Predictions of a model fitted to DFT for possibly hypothetical materials (not simulated directly):

Task: estimate the ML-r2SCAN+rVV10 with HSE06 band edges result for the cubic Gd2Sn2O7(110)/LuGaP2(112) (P-4m2) [zincblende (110)] heterojunction (remark: 4f levels left out).
Answer: valence band offset (Gd2Sn2O7 relative to LuGaP2) -2.92 eV